# Approximate values from a learned model

β-Al0.75In0.5Ga0.75O3/β-AlInxGa1−xO3 (x = 0.25) heterostructure, coherently strained to (001)-oriented β-In0.25Ga1.75O3
functional: an ML model of a dielectric-dependent hybrid with spin–orbit coupling
remark: this method failed a lab check
VBO (β-Al0.75In0.5Ga0.75O3 − β-AlIn0.25Ga0.75O3): 0.18 eV

β-Sc2O3/β-(AlxGa1−x)2O3 (x = 0.625) heterostructure, coherently strained to (−201)-oriented β-Ga2O3
functional: an ML model of a dielectric-dependent hybrid with spin–orbit coupling
remark: this method failed a lab check
VBO (β-Sc2O3 − β-Al1.25Ga0.75O3): 0.33 eV

SrSnxTi1−xO3 (x = 0.75)/AgNbxSb1−xO3 (x = 0.25) heterostructure, coherently strained to (001)-oriented Ba0.5Ca0.5HfO3
functional: an ML model of a dielectric-dependent hybrid with spin–orbit coupling
remark: this method failed a lab check
VBO (SrSn0.75Ti0.25O3 − AgNb0.25Sb0.75O3): -0.84 eV

β-Al0.25In0.25Ga1.5O3/β-Al2O3 heterostructure, coherently strained to (001)-oriented β-AlGaO3
functional: an ML model of a dielectric-dependent hybrid with spin–orbit coupling
remark: this method failed a lab check
VBO (β-Al0.25In0.25Ga1.5O3 − β-Al2O3): 0.40 eV

CaSnO3/PbHfO3 heterostructure, coherently strained to (001)-oriented SrZr0.75Ti0.25O3
functional: an ML model of a dielectric-dependent hybrid with spin–orbit coupling
remark: this method failed a lab check
VBO (CaSnO3 − PbHfO3): -1.50 eV

SrZr0.75Sn0.25O3/SrZrO3 on Sr0.5Pb0.5TiO3(001)
functional: an ML model of a dielectric-dependent hybrid with spin–orbit coupling
remark: this method failed a lab check
VBO (SrZr0.75Sn0.25O3 − SrZrO3): -0.07 eV

β-(AlxIn1−x)2O3 (x = 0.75)/β-(AlxGa1−x)2O3 (x = 0.75) heterostructure, coherently strained to (010)-oriented β-Ga2O3
functional: an ML model of a dielectric-dependent hybrid with spin–orbit coupling
remark: this method failed a lab check
VBO (β-Al1.5In0.5O3 − β-Al1.5Ga0.5O3): -0.12 eV

BaTi0.5Ge0.5O3/YScO3 on Ba0.5Sr0.5TiO3(001)
functional: an ML model of a dielectric-dependent hybrid with spin–orbit coupling
remark: this method failed a lab check
VBO (BaTi0.5Ge0.5O3 − YScO3): 0.06 eV

BaZrxTi1−xO3 (x = 0.25)/SrHfO3 heterostructure, coherently strained to (001)-oriented BaTiO3
functional: an ML model of a dielectric-dependent hybrid with spin–orbit coupling
remark: this method failed a lab check
VBO (BaZr0.25Ti0.75O3 − SrHfO3): 0.56 eV

β-(InxGa1−x)2O3 (x = 0.125)/β-Al0.25In0.25Ga1.5O3 heterostructure, coherently strained to (001)-oriented β-Al0.75In0.25GaO3
functional: an ML model of a dielectric-dependent hybrid with spin–orbit coupling
remark: this method failed a lab check
VBO (β-In0.25Ga1.75O3 − β-Al0.25In0.25Ga1.5O3): -0.01 eV

β-AlGaO3/β-Al0.75In0.5Ga0.75O3 heterostructure, coherently strained to (010)-oriented β-Ga2O3
functional: an ML model of a dielectric-dependent hybrid with spin–orbit coupling
remark: this method failed a lab check
VBO (β-AlGaO3 − β-Al0.75In0.5Ga0.75O3): -0.05 eV

NaSbO3/NaTaS3 heterostructure, coherently strained to (001)-oriented SrHf0.25Ti0.75O3
functional: an ML model of a dielectric-dependent hybrid with spin–orbit coupling
remark: this method failed a lab check
VBO (NaSbO3 − NaTaS3): -0.64 eV